Estimates from a network trained on simulations (not calculations).

Y2BiO2 (I4/mmm), Bi and Y on each other's sites, charge: 0 | ML-r2SCAN | total energy change on exchanging the positions of two nearby atoms: 8.23 eV
Ti3ZrSe (Pnma, No. 62), Zr_Ti + Ti_Zr antisite pair, charge: 0 | ML-r2SCAN | total energy change on exchanging the positions of two nearby atoms: 0.78 eV